The numbers that follow are not calculations or measurements: all are machine-learned estimates of what the specified method would give. Some random noise has been added.

For the neutral-pair binding energy (positive when the pair is more stable than its separate neutral parts) for Pd at a site normally held by Si in the first coordination shell of the Mn_i defect in ZrSiO4, the estimated HSE06 value is 6.80 eV.
[estimated r2SCAN] The segregation energy (energy change on moving the dopant from inside the semiconductor to its most stable interface site) for an interstitial Zn atom at the interface that Ge(001) forms with Pt3Sn (remark: an idealized interface) is -3.05 eV.
According to estimated r2SCAN, the segregation energy (minimum dopant energy over interface sites minus its energy within the semiconductor) for a single P atom replacing Ge located at the Ge(001)/amorphous Tm0.9Zn0.1O1.45 boundary (remark: an idealized interface; a learned potential made the glass) equals -2.9 eV.
In estimated r2SCAN, the minimum segregation energy (interface minus semiconductor interior, at the most favourable site) associated with an interstitial vanadium atom sitting between the Be (hcp) film and the SiGe(001) surface (remark: an idealized interface) is -2.2 eV.
Applied to the N_Si substitutional defect placed at the Zn-on-SiGe(110) interface (remark: an idealized interface), estimated r2SCAN gives the bulk-to-interface segregation energy as about -1.18 eV.
